Output of a DFT surrogate for materials that may not exist

Sn2GeSiN4 (space group Pmn2_1) / ML-r2SCAN shifted to the HSE06 gap / estimated blueshift of the absorption onset from the bandgap: 0.80 eV